Estimates, from a fitted model

Columns: ML-estimated energy gap [eV]; ML-estimated microhardness [GPa]
MnGa2Se5Pb, 1.9, 2.17
CuIn1.94Fe0.06O4, 2.0, 6.9
GaP0.82Sb0.18, 1.8, 7.9
CuGa0.1In0.9Te2, 1.0, 1.86
Ba2Cl2CoO2, 3.1, 2.94
C2OP2, 3.0, 3.00
S2Sb, 1.7, 1.21
ZnS0.52Se0.48, 3.0, 1.72
CdCsLaSe3, 2.7, 1.41
Cs2SnBr2.59Cl3.41 [Fm-3m], 3.7, 0.70
SnN0.95C0.05, 1.3, 7.0
C46H31.4Br0.6 [P21], 2.3, 2.24
BeCaMgN2, 3.4, 9.2
MgNa2Se8Sn3, 1.8, 1.36
TlCu2.25Ag0.75TiSe4, 1.4, 2.26
Eu2Zn2I4O3 [P21/c], 2.2, 2.55
CeInLi3Sb3, 0.41, 2.59
GeH5CI1.25Br1.75N2, 2.3, 1.19
Zn0.033Cu1.067Ga1.8Ge0.1O4, 2.8, 10.4
I2O2Sr3, 4.6, 1.86
AsN3Zn2, 2.8, 11.3
MoOSe, 1.4, 6.2
In2SSi, 1.3, 3.06
Na2S8Sn2Zn3, 2.8, 2.08